Within ML-r2SCAN+rVV10, C<sub>15</sub>H<sub>13</sub>VO<sub>5</sub> (P1) is found to have a hole effective mass of 13.1 m0.

Ag<sub>3</sub>Sc<sub>2</sub>LuSr<sub>3</sub>Te<sub>9</sub> (P4mm) was studied in ML-r2SCAN+rVV10, where its hole effective mass equals 0.41 m0.

Within ML-r2SCAN+U, CrCoSrO<sub>6</sub> (P1) is found to have a hole effective mass of 6.9 m0.

Bi4MnSe7 (Cm) was studied in ML-r2SCAN+rVV10, where its hole effective mass equals 1.03 m0.

Within ML-r²SCAN, Ra7Ba25O32 (Pm-3m) is found to have a hole effective mass of 0.96 m0.

monoclinic Al1 Bi2 I1 S4 (C2/m) was studied in ML-r2SCAN+rVV10, where its hole effective mass equals 0.76 m0.

Within ML-r2SCAN+rVV10, C15H13BrO3S (P21) is found to have a hole effective mass of 9.3 m0.

Within ML-r2SCAN+rVV10, SnH<sub>23</sub>C<sub>12</sub>ClO<sub>3</sub> (I-4) is found to have a hole effective mass of 13.2 m0.

CrO<sub>2</sub>Br<sub>2</sub> (Cc) was studied in ML-r2SCAN+rVV10, where its hole effective mass equals 3.6 m0.

Within ML-r2SCAN, averaged at 300 K, over all directions, SrTa6O16 (Amm2) is found to have an average hole effective mass of 2.52 m0.

Within ML-r²SCAN, Ag<sub>4</sub>Cd<sub>2</sub>AlCsF<sub>12</sub> (P2<sub>1</sub>) is found to have a hole effective mass of 14.7 m0.

MoTl<sub>4</sub>O<sub>5</sub> (P-1) was studied in ML-r²SCAN, where its hole effective mass equals 1.30 m0.

Within ML-r²SCAN, Ta<sub>2</sub>CdRa<sub>3</sub>O<sub>9</sub> (P-3m1) is found to have a hole effective mass of 1.79 m0.

Within ML-r²SCAN, MgSiN2 (C2/c) is found to have a hole effective mass of 1.73 m0.

ReAg<sub>2</sub>I<sub>6</sub> (R-3) was studied in ML-r2SCAN+rVV10, where its hole effective mass equals 1.41 m0.

Zn<sub>3</sub>(PO<sub>4</sub>)<sub>2</sub>·H<sub>2</sub>O (P2<sub>1</sub>/c) was studied in ML-r²SCAN, where its hole effective mass equals 5.9 m0.